Estimated by a model fitted to DFT

{"compound": "P6₃/mmc La(0001)/P4/nmm Ta₂Se(001) interface", "method": "surrogate r²SCAN+rVV10", "W_sep [J/m²]": 1.56}
{"compound": "Fm-3m Pt(100)/Fm-3m KI(100) interface", "method": "surrogate r²SCAN+rVV10", "remark": "this method failed a lab check: work of separation", "W_sep [J/m²]": 0.79}
{"compound": "C2/m TaAs₂(20-1)/P6₃/mcm Zr₅Al₃C(10-10) interface", "method": "surrogate r²SCAN+rVV10", "W_sep [J/m²]": 2.94}
{"compound": "C2/m CuAl(10-1) on P63/mmc NiSb(10-10)", "method": "surrogate r²SCAN+rVV10", "W_sep [J/m²]": 2.34}
{"compound": "P-3m1 Zr₅Te₆(10-10)/P6₃/mmc NiAs(10-11) interface", "method": "surrogate r²SCAN+rVV10", "W_sep [J/m²]": 1.57}
{"compound": "P6/mmm YSi2(10-10) on Pm-3m UO3(100)", "method": "surrogate r²SCAN+rVV10", "remark": "this method failed a lab check: work of separation", "W_sep [J/m²]": 1.68}
{"compound": "Fm-3m Ni(111)/P2₁/c MoO₂(10-1) interface", "method": "surrogate r²SCAN+rVV10", "W_sep [J/m²]": 1.79}
{"compound": "P-3m1 HfS2(0001) on P-62m CaAgAs(10-10)", "method": "surrogate r²SCAN+rVV10", "W_sep [J/m²]": 0.68}
{"compound": "C2/m Hf₂Te(001)/Pm-3m PbTiO₃(110) interface", "method": "surrogate r²SCAN+rVV10", "remark": "this method failed a lab check: work of separation", "W_sep [J/m²]": 1.19}
{"compound": "P-3m1 SnSe₂(0001)/P-3m1 Ba₅Nb₄O₁₅(0001) interface", "method": "surrogate r²SCAN+rVV10", "W_sep [J/m²]": 0.36}
{"compound": "P4₃2₁2 ZnP₂(001)/P4/mbm RbAlF₄(001) interface", "method": "surrogate r²SCAN+rVV10", "W_sep [J/m²]": 0.18}
{"compound": "Fm-3m Ca(110)/Pnma SrTa₂O₆(001) interface", "method": "surrogate r²SCAN+rVV10", "remark": "this method failed a lab check: work of separation", "W_sep [J/m²]": 1.47}
{"compound": "Fm-3m TbAs(100) on P-3m1 CaCd2As2(10-11)", "method": "surrogate r²SCAN+rVV10", "remark": "this method failed a lab check: work of separation", "W_sep [J/m²]": 0.78}
{"compound": "Pm-3m TmMg(110)/P6₃/mmc Ho(10-11) interface", "method": "surrogate r²SCAN+rVV10", "W_sep [J/m²]": 2.1}
{"compound": "Pmc2₁ AlInN₂(110) [wurtzite (10-10)]/P6₃mc BeO(10-10) interface", "method": "surrogate r²SCAN+rVV10", "W_sep [J/m²]": 1.03}
{"compound": "R-3m HgIn(01-12)/Pm-3m MgAu(110) interface", "method": "surrogate r²SCAN+rVV10", "W_sep [J/m²]": 1.39}